Values estimated by a neural network for known or invented materials (not simulated directly)

Y4Al3Zn3Ni (space group Amm2, orthorhombic)
functional: ML-r2SCAN
unscreened Drude plasma frequency ħω_p: 3.27 eV

YLu2Fe3F18 (space group R-3m, rhombohedral)
functional: ML-r2SCAN
zero-point energy correction: 50.2 meV per atom

ZrZn11Ga (space group C2/m)
functional: ML-r2SCAN
lightness in the CIE L*a*b* color space: 83.2

NdMnNi (space group Pnma, orthorhombic)
functional: ML-r2SCAN
stiffness matrix element C12: 51 GPa

Mg4GeSiO8 (space group F-43m, cubic)
functional: ML-r2SCAN
phonon free energy at 200 K: 78.9 meV per atom

Sc2BeRh3 (space group Cmmm, orthorhombic)
functional: ML-r2SCAN
real part of the dielectric function at 633 nm: -3.9

BaTaNbO6 (space group C2/m), at 300 K
functional: ML-r2SCAN
phonon thermal conductivity parallel to c: 1.83 W/mK

Tb2SiTe (space group I-42d, tetragonal)
functional: ML-r2SCAN+rVV10 and r2SCAN
maximum piezoelectric energy-harvesting figure of merit (FOM): 0.77 GPa

Li5CdSe (space group P4/mmm, tetragonal)
functional: ML-r2SCAN
stiffness matrix element C33: 55 GPa

Si24.7Ta10.8Ca1.9O31.3N31.3 glass
functional: ML-r2SCAN with HSE06's shift
remark: a learned potential made the glass; this method failed a lab check
index of refraction (n) for 633 nm light: 2.031

Ta3AlCrIn3 (space group Cm)
functional: ML-r2SCAN
interband ε_2 at 0.5 eV: 47

Zn3Cd10Ni4IrPd12 (space group P-3m1, trigonal)
functional: ML-r2SCAN
crystal binding energy relative to isolated atoms: 3.30 eV per atom